# Output of a DFT surrogate for materials that may not exist

Within ML-r2SCAN with hybrid band edges, the amorphous Ca0.8Al0.2O1.1/4H-SiC interface (remark: a learned potential made the glass; this method failed a lab check) is found to have an electron barrier of -0.15 eV.
the amorphous La2Sr2O5/GaN interface was studied in ML-r2SCAN with hybrid band edges (remark: a learned potential made the glass; this method failed a lab check), where its electron barrier equals 1.35 eV.
Within ML-r2SCAN with hybrid band edges, the amorphous Si0.6Hf0.4O1.71N0.19/1L MoTe2 interface (remark: a learned potential made the glass; this method failed a lab check) is found to have an electron barrier of 1.88 eV.
the amorphous CaTe/GaN interface was studied in ML-r2SCAN with hybrid band edges (remark: a learned potential made the glass; this method failed a lab check), where its electron barrier equals 1.22 eV.
the amorphous Ti0.6Ge0.4O2/SiGe interface was studied in ML-r2SCAN with hybrid band edges (remark: a learned potential made the glass; this method failed a lab check), where its electron barrier equals 0.94 eV.
the amorphous P2O5/Si3Ge interface was studied in ML-r2SCAN with hybrid band edges (remark: a learned potential made the glass; this method failed a lab check), where its electron barrier equals 3.97 eV.
Within ML-r2SCAN with hybrid band edges, the amorphous TaO1.52N0.65/1L WSe2 interface (remark: a learned potential made the glass; this method failed a lab check) is found to have an electron barrier of -0.05 eV.
Within ML-r2SCAN with hybrid band edges, the amorphous SnO2/4H-SiC interface (remark: a learned potential made the glass; this method failed a lab check) is found to have an electron barrier of -1.85 eV.
Within ML-r2SCAN with hybrid band edges, the amorphous In0.8Ti0.2O1.6/GaN interface (remark: a learned potential made the glass; this method failed a lab check) is found to have an electron barrier of -1.02 eV.
the amorphous AlO0.6N0.6/Ge interface was studied in ML-r2SCAN with hybrid band edges (remark: a learned potential made the glass; this method failed a lab check), where its electron barrier equals 2.00 eV.
Within ML-r2SCAN with hybrid band edges, amorphous MgO on SiGe3 (remark: a learned potential made the glass; this method failed a lab check) is found to have an electron barrier of 2.01 eV.
the amorphous Ga0.9Zn0.1O1.05N0.26/GaN interface was studied in ML-r2SCAN with hybrid band edges (remark: a learned potential made the glass; this method failed a lab check), where its electron barrier equals 0.11 eV.
Within ML-r2SCAN with hybrid band edges, the amorphous ErTaO4/Ge interface (remark: a learned potential made the glass; this method failed a lab check; 4f levels left out) is found to have an electron barrier of 2.29 eV.
the amorphous Sc0.8Ta0.2O1.7/Ga2AsP interface was studied in ML-r2SCAN with hybrid band edges (remark: a learned potential made the glass; this method failed a lab check), where its electron barrier equals 1.43 eV.
Within ML-r2SCAN with hybrid band edges, the amorphous Nb0.5Sn0.5O1.64N0.41/4H-SiC interface (remark: a learned potential made the glass; this method failed a lab check) is found to have an electron barrier of -0.69 eV.
Within ML-r2SCAN with hybrid band edges, the amorphous Hf0.6Si0.4O2/1L MoS2 interface (remark: a learned potential made the glass; this method failed a lab check) is found to have an electron barrier of 2.45 eV.